Surrogate-model predictions for materials that may not exist

crystal & space group & system & method & remark & result \\
\hline
amorphous Si49Hf44W7 oxide & - & - & ML-r2SCAN & a learned potential made the glass & dielectric constant κ (static) 8.5 \\
Ca$_{5}$Ag$_{3}$/InGaAs$_{2}$(001) & - & - & ML-r2SCAN & - & specific interfacial energy -1.71 J m⁻² \\
Mg3ZnTe4 & P-43m & Li on Zn's site, in the growth that favours it most & ML-r²SCAN+rVV10 with HSE06 band edges & further charges may be stable & defect formation energy with E$_{F}$ halfway between the VBM and CBM 0.09 eV \\
InSe glass (atomic ratio In:Se = 32:68) & - & - & ML-r²SCAN+rVV10 & a learned potential made the glass & formation energy -0.46 eV per atom \\
Ti2Fe12P7 & P-6 & (21-31) surface & ML-r²SCAN+rVV10 & - & work function 4.45 eV \\
Au$_{2}$Ir$_{3}$Si & P6$_{3}$/mmc & - & ML-r2SCAN & - & G 61 GPa \\
ZrCd$_{3}$In$_{15}$As$_{12}$S$_{9}$ & R3m & - & ML-r²SCAN+rVV10, quasi-harmonic to first order & - & r2SCAN-calculated average linear thermal expansivity at T = 300 K 4.8 ×10⁻⁶ K⁻¹ \\
Ta4Nb12C15 & P3m1 & - & ML-r2SCAN & - & G 200 GPa \\